La4Cu3Si in Pmm2, #25; ML-r²SCAN; phonon-limited resistivity at 300 K 131 μΩ cm
bilayer Cd(OH)2; ML-r2SCAN+rVV10 (remark: this method failed a lab check); work of separation 0.55 J/m²